Surrogate-model predictions for real and hypothetical materials

[ML-r²SCAN with HSE06 band edges] SrCuSbOSe2 (P2_1/m), N replacing O (N_O) (remark: further charges may be stable): (0/1-) acceptor level above the valence band = 0.0 eV
[ML-r²SCAN+rVV10 with HSE06 band edges] cubic CuCl(110)/tetragonal AlGaAs2(112) [zincblende (110)]: band offset VBM(CuCl) − VBM(AlGaAs2) = -0.8 eV
[ML-r²SCAN+rVV10] cesium cadmium bromide Cs3Cd2Br7 (I-4): effective mass of electrons = 0.4 m_0
[ML-DFT-r2SCAN] Ca(BrO3)2 (P-3): estimated bandgap energy = 5.0 eV
[ML-r²SCAN+rVV10] cesium francium cadmium bromide CsFrCd2Br6 (R32), (12-32) slab: surface formation energy = 0.3 J/m²
[ML-r²SCAN+rVV10] LaBi3O6 (I4/m): r2SCAN-BTE orientationally averaged lattice thermal conductivity at 300 K in the isotopically pure limit = 2.0 W/(m·K)
[ML-DFT-r2SCAN] Ti6Al2O (P21/c), (001) surface: surface formation energy = 2.0 J/m²
[ML-DFT-r2SCAN] crystalline TiWC2 deposited on amorphous ZrO2 (remark: a learned potential made the glass; this method failed a lab check): effective work function (EWF) = 4.1 eV